Rough figures, taken from calculations and perturbed at random.

Density functional theory with approximate HSE06 puts the E(dopant in Al0.25Ga0.75N) − E(dopant in GaN) for carbon substituted for nitrogen at the interface of Al0.25Ga0.75N grown on GaN(0001) (impurity sheet density 2.85×10¹⁴ cm⁻²) at about 0.2 eV.
Modelling the copper interstitial at the interface between In0.5Al0.5As and the InP(001) substrate (impurity sheet density 1.43×10¹⁴ cm⁻²) with approximate r2SCAN, one finds that the E(dopant in In0.5Al0.5As) − E(dopant in InP) is about -0.05 eV.
As for Sb in place of As at the interface of Al0.5Ga0.5As on GaAs(001) (1.56×10¹⁴ per cm²), the E(dopant in Al0.5Ga0.5As) − E(dopant in GaAs) with approximate r2SCAN comes out at about 0.1 eV.
The approximate r2SCAN data give the E(dopant in In0.5Al0.5As) − E(dopant in InP) for the Si-for-Al or Si-for-In substitution at the heterointerface of In0.5Al0.5As on (001)-oriented InP (impurity sheet density 1.43×10¹⁴ cm⁻²) as 0.30 eV.
In approximate HSE06, the E(dopant in Al0.25Ga0.75As) − E(dopant in GaAs) associated with the copper interstitial at the interface between Al0.25Ga0.75As and the GaAs(001) substrate (impurity sheet density 1.56×10¹⁴ cm⁻²) is -0.07 eV.
Modelling Al in place of Ge or Si at the interface of Ge on Si0.25Ge0.75(001) (1.59×10¹⁴ per cm²) (remark: the alloy is an ordered stand-in) with approximate r2SCAN, one finds that the energy to move the impurity from the Si0.25Ge0.75 interior to the germanium interior is about -0.20 eV.
Using approximate HSE06, we find that the E(impurity in Ge) − E(impurity in Si) for H as an interstitial at the interface of Ge on Si(001) (1.69×10¹⁴ per cm²) is about 0.1 eV.
The approximate r2SCAN functional places the E(dopant in Al0.25Ga0.75N) − E(dopant in GaN) for the Sc-for-Al or Sc-for-Ga substitution at the heterointerface of Al0.25Ga0.75N on (0001)-oriented GaN (impurity sheet density 2.85×10¹⁴ cm⁻²) at about -0.04 eV.
Result for the oxygen interstitial defect at the interface formed by GaAs on the (001) face of germanium (impurity sheet density 1.55×10¹⁴ cm⁻²) (remark: a nearly equal site gives another shift), approximate r2SCAN level, partitioning energy (bulk GaAs minus bulk Ge): 0.43 eV.
The short answer is that the approximate HSE06 E(dopant in In0.5Ga0.5P) − E(dopant in GaAs) for the Sb-for-As or Sb-for-P substitution at the heterointerface of In0.5Ga0.5P on (001)-oriented GaAs (impurity sheet density 1.56×10¹⁴ cm⁻²) is 0.14 eV.
The E(dopant in Al0.25Ga0.75As) − E(dopant in GaAs) obtained with approximate r2SCAN for the copper interstitial at the interface between Al0.25Ga0.75As and the GaAs(001) substrate (impurity sheet density 1.56×10¹⁴ cm⁻²) is about 0.02 eV.
What does approximate r2SCAN give for the partitioning energy (bulk Si0.75Ge0.25 minus bulk Si) of the hydrogen interstitial defect at the interface formed by Si0.75Ge0.25 on the (001) face of silicon (impurity sheet density 1.69×10¹⁴ cm⁻²) (remark: the alloy is an ordered stand-in)? -0.14 eV.
For substitutional Mg on Ge or Si sites at the Ge/Si(110) interface (impurity sheet density 1.59×10¹⁴ cm⁻²), the E(impurity in Ge) − E(impurity in Si) expected from approximate r2SCAN is about -1.02 eV.
In the case of Cd in place of Ga or In at the interface of In0.25Ga0.75N on GaN(0001) (2.85×10¹⁴ per cm²) (remark: a nearly equal site gives another shift), the E(dopant in In0.25Ga0.75N) − E(dopant in GaN) from approximate r2SCAN is about -0.3 eV.
The value we adopt for the approximate r2SCAN E(dopant in Al0.5Ga0.5As) − E(dopant in GaAs) of the Be-for-Al or Be-for-Ga substitution at the heterointerface of Al0.5Ga0.5As on (001)-oriented GaAs (impurity sheet density 1.56×10¹⁴ cm⁻²) is 0.18 eV.
